Predictions of a model fitted to DFT for known or invented materials.

Crystal	Method	Remark	Work of separation W_sep [J/m²]
tetragonal ZnGeAs2(101) covered by cubic TbHg(110)	ML-r²SCAN+rVV10	this method failed a lab check	1.76
orthorhombic FeSe2(101) covered by hexagonal BaAg5(0001)	ML-r²SCAN+rVV10	this method failed a lab check	1.37
Cmcm CaTi2O4(001) on Pnma LaFeO3(100)	ML-r²SCAN+rVV10	this method failed a lab check	2.29
hexagonal Hf5Si3(10-10) covered by 3C-Ag(110)	ML-r²SCAN+rVV10	this method failed a lab check	2.99
cubic BaZrO3(100) covered by orthorhombic Mg2SiO4(101)	ML-r²SCAN+rVV10	this method failed a lab check	2.13
hexagonal NiAs(10-11) covered by face-centered cubic Pt(111), fit 3	ML-r²SCAN+rVV10	this method failed a lab check	3.09
trigonal HfS2(0001) covered by cubic LaPt2(110)	ML-r²SCAN+rVV10	this method failed a lab check	1.34
orthorhombic SrSi6N8(010) covered by hexagonal WSe2(0001)	ML-r²SCAN+rVV10	this method failed a lab check	0.29